Approximate values: calculated results with some random noise added.

For reference, the approximate r²SCAN Em (3D, upper bound) for migration of the B interstitial in monoclinic zirconium(IV) oxide (triply positive) is about 3.38 eV.
In the case of migration of the Ag interstitial in ordered crystalline indium gallium zinc oxide (singly positive), the Em (3D, upper bound) from approximate r²SCAN is 3.4 eV.
Here the (2 0 -1) in-plane migration barrier (upper bound) for migration of the As interstitial in θ-aluminum(III) oxide (singly negative) is given by approximate r²SCAN as 3.10 eV.
Our approximate r²SCAN estimate of the Em (3D, upper bound) for migration of the Si interstitial in rutile titanium(IV) oxide (net charge +4) is 2.12 eV.
Note on migration of the Ag interstitial in rutile titanium(IV) oxide (singly positive): Em (3D, upper bound) with approximate r²SCAN is 1.26 eV.
Approximate r²SCAN Em (3D, upper bound) for migration of the S interstitial in zircon-type ZrSiO4 (doubly negative) (remark: In r2SCAN a form with the displaced host atom further from the guest, or the host further rearranged, lies up to 0.7 eV below the lowest compact form): 0.2 eV.
Modelling O migration by the interstitial mechanism in SiC (P63mc, 4H, charge 0) with approximate r²SCAN, one finds that the Em (3D, upper bound) is 3.0 eV.
In approximate r²SCAN, the (0 0 1) in-plane migration barrier (upper bound) associated with migration of the F interstitial in θ-aluminum(III) oxide (singly negative) is 1.7 eV.
In this work, the Em (3D, upper bound) for Sb migration by the interstitial mechanism in La2O3 (P-3m1, hexagonal, charge +5) at the approximate r²SCAN level is about 3.5 eV.
Here the Em (3D, upper bound) for migration of the Mg interstitial in polar orthorhombic hafnium(IV) oxide (doubly positive) is given by approximate r²SCAN as about 3.69 eV.
Result for vacancy-assisted diffusion of substitutional N on O sites in hexagonal lanthanum sesquioxide (singly positive), approximate r²SCAN level, Em (3D, upper bound): 0.6 eV.
The table lists the approximate r²SCAN Em (3D, upper bound) for migration of the Ar interstitial in θ-aluminum(III) oxide (net charge 0) as about 3.2 eV.
Estimated (1 0 0) in-plane migration barrier (upper bound) for Be migration by the interstitial mechanism in Si2N2O (Cmc21, orthorhombic, charge +2) (approximate r²SCAN): about 1.73 eV.
Question: For vacancy-assisted diffusion of substitutional Al on Ti sites in C54 titanium disilicide, what is the Em (3D, upper bound) in approximate r²SCAN? Answer: 4.2 eV.
For migration of the C interstitial in monoclinic zirconium(IV) oxide (net charge +4), the Em (3D, upper bound) at the approximate r²SCAN level of theory is about 2.97 eV.
Next is migration of the P interstitial in polar orthorhombic hafnium(IV) oxide (singly negative), where approximate r²SCAN puts the Em (3D, upper bound) at about 2.07 eV.
Estimated Em (3D, upper bound) for migration of the Pd interstitial in polar orthorhombic hafnium(IV) oxide (net charge 0) (approximate r²SCAN): about 2.72 eV.
The approximate r²SCAN functional places the Em (3D, upper bound) for Ni migration by the interstitial mechanism in GeO2 (P42/mnm, rutile, charge +2, unpaired electrons: 2) (remark: By the program's test, r2SCAN's top is a crossing of two electronic states, and not a smooth saddle) at about 2.55 eV.
